Neural-network predictions for known or invented materials (not first-principles results).

At the ML-DFT-r2SCAN level, LiCuBe7 (I41md) shows a Pugh's ratio B/G of 1.079.